ML estimates for known or invented materials (not simulated directly).

Calculations on CaIn9Ag2 [I41/amd] with ML-r²SCAN yield an interband ε2 (2 eV) of 20.8. Calculations on Hf3AsN [I4/mcm] with ML-r²SCAN yield an interband ε2 (2 eV) of 18.6. Calculations on ScPt8Si2 [P-1] with ML-r²SCAN yield an interband ε2 (2 eV) of 22.1. With ML-r²SCAN, we obtain for Yb3ScAu2 [Pmc21] an interband ε2 (2 eV) of 17.5. Calculations on Al4FeSi3Ni8 [C2/m] with ML-r²SCAN yield an interband ε2 (2 eV) of 17.9. Calculations on MnAuGa [F-43m] with ML-r²SCAN yield an interband ε2 (2 eV) of 9.4. Calculations on LaCoGa4 [Cmcm] with ML-r²SCAN yield an interband ε2 (2 eV) of 24.6. Calculations on Mg2Co4SnGeRu2 [P4/mbm] with ML-r²SCAN yield an interband ε2 (2 eV) of 21.1.